Crystal & Space group & Functional & Result \\
\hline
Pd₂FeCr & P4/mmm, #123 & ML-r²SCAN & electron spin polarisation at ε_F 4 % \\
Mg₁₀S₉N₁₈Cl₂ & P3̄m1, #164 & ML-r2SCAN+rVV10 & net magnetization 0.000 Bohr magnetons per atom \\